We used a machine-learned model to estimate what the named method would give for every value below; these are not calculations or measurements. Some random noise has been added.

With the ML-DFT (r2SCAN) functional, the minimum segregation energy (interface minus semiconductor interior, at the most favourable site) for the C_Si substitutional defect sitting between the Sb film and the SiGe(110) surface (remark: an idealized interface) works out to -0.6 eV.
ML-DFT (r2SCAN) puts the segregation energy for Te at a site normally held by Si at the interface between Au and SiGe(001) (remark: an idealized interface) at -2.2 eV.
We report the ML-DFT (r2SCAN) interface segregation energy (lowest-energy interface site minus semiconductor bulk site) for K (bcc) on SiGe(110) with C occupying one Si site at the interface (remark: an idealized interface) as -0.62 eV.
If ML-DFT (r2SCAN) is used for one Ni atom in an interstitial position located at the Si(110)/Hf boundary (remark: an idealized interface), the resulting interface segregation energy (lowest-energy interface site minus semiconductor bulk site) is -2.11 eV.
Next is interstitial Co at the plane of contact between HfSiO4 and Si(001) (remark: an idealized interface; a learned potential made the glass), where ML-DFT (r2SCAN) puts the interfacial segregation energy at -0.4 eV.
We report the ML-DFT (r2SCAN) dopant segregation energy for Ga at a site normally held by Ge placed at the TaGe2 (CrSi2 type)-on-Ge(111) interface (remark: an idealized interface) as -0.69 eV.
This section concerns Bi on a host lattice site at the Ge(001) face beneath a layer of Ho0.7Si0.3O1.41N0.16 (remark: an idealized interface; a learned potential made the glass), whose interface segregation energy in ML-DFT (r2SCAN) is -0.7 eV.
For the V2C/Si(001) heterointerface hosting Te on the Si sublattice (remark: an idealized interface), we find the ML-DFT (r2SCAN) segregation energy per atom (most stable interface position minus a position inside the semiconductor) to be -2.12 eV.
The ML-DFT (r2SCAN) prediction for the solute segregation energy (energy with the dopant at its preferred interface site less that with it in the semiconductor) of the O interstitial at an interface site in the Ir2Si (Co2Si type)/Si(110) stack (remark: an idealized interface) is about -1.25 eV.
Within the ML-DFT (r2SCAN) approximation, the minimum segregation energy (interface minus semiconductor interior, at the most favourable site) for substitutional S located at the Ge(001)/Ga boundary (remark: an idealized interface) takes the value about -2.6 eV.
Next is an interface between Zr5Pb3 and Si(001) containing C at a site normally held by Si (remark: an idealized interface), where ML-DFT (r2SCAN) puts the segregation energy (dopant energy at the best interface site minus that inside the semiconductor) at about -1.3 eV.
We report the ML-DFT (r2SCAN) interface segregation energy (referenced to the dopant inside the semiconductor, negative if the best interface site attracts it) for a single S interstitial in the interfacial region of SnO2/Si(001) (remark: an idealized interface; a learned potential made the glass) as -2.28 eV.
Here the minimum segregation energy (interface minus semiconductor interior, at the most favourable site) for Ca on SiGe(110) with a single Ag interstitial at the interface (remark: an idealized interface) is given by ML-DFT (r2SCAN) as -2.27 eV.
In ML-DFT (r2SCAN), the interfacial dopant segregation energy associated with Cu at an interstitial site sitting between the Zr5Te4 film and the Si(001) surface (remark: an idealized interface) is -2.3 eV.
